According to ML-r2SCAN+rVV10 with HSE06 band edges, P4/mmm FePt(001) on I-42m Cu2HgSiTe4(001) (remark: this method failed a lab check) has an n-SBH of 0.34 eV.